# Output of a DFT surrogate for real and hypothetical materials

ML-r2SCAN run on LaRuTe2(CN2) (Cm) finished: predicted band-gap energy = 0.05 eV
ML-r2SCAN run on Mg2IrH7 (No. 166) finished: predicted band-gap energy = 3.89 eV
ML-PBEsol run on BaCoAs2 (No. 42) finished: predicted band-gap energy = 0.00 eV
ML-r2SCAN run on Te2Ni4TiP3 (P4mm) finished: predicted band-gap energy = 0.00 eV
ML-r2SCAN run on LaY2Cu3SiGe2 (No. 143) finished: predicted band-gap energy = 0.00 eV
ML-r2SCAN run on Y2Cu5Zn5 (Pmmm) finished: predicted band-gap energy = 0.00 eV
ML-r2SCAN run on Zr8TaNb4Ge6Rh7 (No. 216) finished: predicted band-gap energy = 0.05 eV
ML-r2SCAN run on ordered Mg0.75Hg0.25O (No. 139) finished: predicted band-gap energy = 0.38 eV